Estimated by a model fitted to DFT

At the surrogate r2SCAN+rVV10 level, the PtGe(011)/hexagonal NbN(10-12) interface shows a work of separation of 3.52 J/m².
At the surrogate r2SCAN+rVV10 level, the FeSn(20-21)/Nb3Si(100) interface shows a work of separation of 2.87 J/m².
At the surrogate r2SCAN+rVV10 level, the YP(100)/Y2C3(110) interface shows a work of separation of 1.58 J/m².
At the surrogate r2SCAN+rVV10 level, the KAlF4(102)/LiNbO2(0001) interface shows a work of separation of 0.65 J/m².
According to surrogate r2SCAN+rVV10, P63/mmc AlTi4N3(0001) on P6/mmm AlB2(10-11) has a work of separation of 4.81 J/m².
According to surrogate r2SCAN+rVV10, the Cu(100)/ZrGe(001) interface has a work of separation of 2.46 J/m².
According to surrogate r2SCAN+rVV10, the Ir(110)/ZrGeTe4(010) interface (remark: this method failed a lab check: work of separation) has a work of separation of 2.34 J/m².
According to surrogate r2SCAN+rVV10, the MgSiAs2(001)/Ba2ZrO4(001) interface has a work of separation of 1.03 J/m².
According to surrogate r2SCAN+rVV10, the AlInAs2(100) [zincblende (110)]/NaHF2(01-12) interface has a work of separation of 0.7 J/m².
According to surrogate r2SCAN+rVV10, the Mo(110)/AlB2(10-12) interface has a work of separation of 4.02 J/m².
According to surrogate r2SCAN+rVV10, the SrCl2(111)/RbH(100) interface has a work of separation of 0.21 J/m².
According to surrogate r2SCAN+rVV10, C2/c LiTa3O8(110) on I-42d SiO2(110) has a work of separation of 1.11 J/m².